Task: estimate the ML-r2SCAN+U result for the calcium cobalt indium oxide Ca3CoInO6 in R-3c.
Answer: predicted energy band gap 3.03 eV

Q: What does ML-PBEsol give for the Fe-Ga compound Fe7Ga in Im-3m?
A: The electrical resistivity at 300 K is 16.6 uOhm cm.

Q: What does ML-r2SCAN+rVV10 with HSE06 band edges give for interstitial H in Cu2CdGeTeSe3 in Cm (in the growth that favours it most) (remark: further charges may be stable)?
A: The ΔH_f (E_F = E_VBM + E_g/2) is 1.61 eV.

Q: What does ML-r2SCAN+U give for the strontium nickel oxide Sr6Ni5O15 in Cc?
A: The rigidity modulus is 53 GPa.

Task: estimate the ML-r2SCAN+rVV10 result for a (011) slab of Al2Be9KGe4Te6P7 in Pmm2.
Answer: γ_surf 0.83 J/m^2

Q: What does ML-r2SCAN+rVV10 give for a-B52H48 (density 1.820 g/cm³) (remark: a learned potential made the glass)?
A: The Young's modulus E is 155 GPa.

Q: What does an ML model of a dielectric-dependent hybrid + SOC give for the junction between β-In0.5Al1.5O3 and β-Ga0.5Al1.5O3, coherently strained to (001)-oriented β-Al0.5In0.5GaO3 (remark: this method failed a lab check)?
A: The E_v(β-Al1.5In0.5O3) - E_v(β-Al1.5Ga0.5O3) is -0.01 eV.

Task: estimate the ML-HSE06 + SOC result for Hg0.6875Zn0.3125Te/Hg0.4375Cd0.5625Se on CdSe0.5Te0.5(110) (remark: this method failed a lab check).
Answer: E_c(Hg0.4375Cd0.5625Se) - E_c(Hg0.6875Zn0.3125Te) -0.55 eV

Task: estimate the ML-r2SCAN result for a (110) slab of iron platinum hydride Fe2Pt2H in Cmce.
Answer: γ_surf 1.62 J/m^2

Q: What does ML-r2SCAN give for the erbium titanium oxide Er2TiO5 in R-3m?
A: The total (electronic + ionic) dielectric constant is 18.9.

Q: What does ML-HSE06 + SOC give for AlSb/Ge0.875Sn0.125 on In0.3125Al0.6875P(001) (remark: this method failed a lab check)?
A: The E_c(Ge0.875Sn0.125) - E_c(AlSb) is 0.08 eV.

Q: What does ML-r2SCAN+rVV10 with HSE06 band edges give for the fcc Pt (111)/cubic GaP (111)B contact (remark: this method failed a lab check)?
A: The n-type Schottky barrier is 1.38 eV.

Task: estimate the ML-r2SCAN with hybrid band edges result for 1L MoTe2 covered by a-In0.7Sn0.3ON0.43 (remark: a learned potential made the glass; this method failed a lab check).
Answer: electron injection barrier -1.02 eV

Task: estimate the ML-r2SCAN result for the (201) surface of AgHgInSe3 in C2221.
Answer: γ_surf 0.29 J/m^2

Task: estimate the ML-HSE06 result for the (10-2) surface of CaSiO3 in P21/c (from the bulk band edges).
Answer: VBM depth below vacuum 7.01 eV

Task: estimate the ML-r2SCAN+rVV10 with HSE06 band edges result for the tetragonal ThOTe (001)/cubic InP (110) heterojunction.
Answer: E_v(ThOTe) - E_v(InP) -0.04 eV

Q: What does ML-HSE06 give for NpBrCl3 in P2_1/m?
A: The predicted energy band gap is 2.73 eV.

Q: What does ML-r2SCAN give for Sr5CaMg2In4 in R-3m?
A: The ΔH_f is -0.39 eV atom⁻¹.

Q: What does ML-r2SCAN+rVV10 give for a (023) slab of UH8C14S6 in C2/m (from the bulk band edges)?
A: The VBM depth below vacuum is 5.53 eV.

Q: What does ML-r2SCAN with HSE06 band edges give for Sm on Mg's site in MgWO4 in P2/c (in the growth that favours it most) (remark: further charges may be stable)?
A: The ΔH_f (E_F = E_VBM + E_g/2) is -0.21 eV.

Task: estimate the ML-r2SCAN result for a (041) slab of beryllium gallium phosphide Be3GaP3 in Cmce.
Answer: VBM depth below vacuum 5.04 eV

Q: What does ML-r2SCAN give for Ti5MgLi2SrO13 in R-3m?
A: The CBM effective mass is 2.15 mₑ.

Task: estimate the ML-r2SCAN result for the (103) surface of AuLi2P2 in I4/mmm.
Answer: r²SCAN adsorption energy of HCOO -2.09 eV

Task: estimate the ML-r2SCAN with HSE06 band edges result for a ZrAl3/3C-SiC (110) Schottky junction (remark: this method failed a lab check).
Answer: n-type Schottky barrier 0.64 eV

Task: estimate the ML-r2SCAN with HSE06 band edges result for a Hf2Ga3/AlN (0001) Schottky junction (remark: this method failed a lab check).
Answer: n-type Schottky barrier 2.44 eV

Q: What does ML-HSE06 give for Ag2Ba2AsP in P-6m2?
A: The optical dielectric constant is 10.5.

Q: What does ML-r2SCAN with HSE06's shift give for amorphous 89.5HfO2-7.7Y2O3-2.8Al2O3 (mol%) (remark: a learned potential made the glass; this method failed a lab check)?
A: The predicted Tauc bandgap E_g is 5.51 eV.

Q: What does ML-r2SCAN+U give for a (11-2) slab of Mo3Fe4Zn3Sr6Cs14O34 in P-1 (from the bulk band edges)?
A: The VBM depth below vacuum is 3.78 eV.

Q: What does ML-HSE06 + SOC give for AlAs0.8125Sb0.1875/InP on InP(001) (remark: this method failed a lab check)?
A: The E_v(AlAs0.8125Sb0.1875) - E_v(InP) is 0.27 eV.

Q: What does ML-r2SCAN give for a (010) slab of Sr-Al compound SrAl in Cmcm?
A: The work function φ is 2.33 eV.

Task: estimate the ML-r2SCAN result for the Co-Mg-Rh compound Co4MgRh3 in R3.
Answer: ΔH_f -0.05 eV atom⁻¹

Q: What does ML-r2SCAN with HSE06's shift give for a-Si0.94Ca0.06O0.496N0.963 (remark: a learned potential made the glass; this method failed a lab check)?
A: The predicted Tauc bandgap E_g is 4.88 eV.